Surrogate-model predictions

{"formula": "4H-SiC", "sg": "P63mc", "case": "arsenic at a carbon site next to an iron atom at an interstitial site", "xc": "surrogate HSE06", "binding energy (positive if they attract) (between neutral defects) [eV]": 0.13}